ML-r2SCAN gives cubic Ni₁₂Co₈Sc₃P₆ (Fm3̄m) a volume per atom of 11.4 Å³ per atom. ML-r2SCAN+rVV10 gives trigonal GeW₂Se₄S (P3m1) a predicted direct-gap volume deformation potential a_V of -0.61 eV. ML-r2SCAN predicts that trigonal Lu₃PdS₆ (P3̄) has a Poisson's ratio of 0.322. ML-r2SCAN+rVV10 predicts that RbAcSiS4 (P21/m) has an energy distance from the lowest conduction band to the next of 0.41 eV. ML-r2SCAN gives BaZn3Pt3 (P-6) an imaginary dielectric function ε_2 (interband only) at 2 eV of 15.8. ML-r2SCAN gives cubic Cu₃La₃Sb₄ (I4̄3d) a predicted spin-orbit-corrected direct band-gap energy of 0.41 eV. ML-HSE06 predicts that C8H21O4PS (P-1) has a volume per atom of 9.01 Å³ per atom. ML-r2SCAN + spin-orbit coupling predicts that orthorhombic La₂SeO₂ (Cmc2₁) has a valence-band spin splitting Δ_v of 2.05 meV. ML-r2SCAN predicts that orthorhombic TaNd₃O₇ (C222₁) has a volume per atom of 14.5 Å³ per atom. ML-HSE06 gives trigonal RhBaKH₆ (P3̄) a predicted spin-orbit-corrected direct band-gap energy of 4.23 eV. ML-r2SCAN+U gives monoclinic Co₂YSr₃O₈ (Pm) a DOS at E_F with SOC of 0.070 per eV per atom. ML-r2SCAN + spin-orbit coupling predicts that DyPtSb (F-43m) has a valence-band spin splitting Δ_v of 1.11 meV.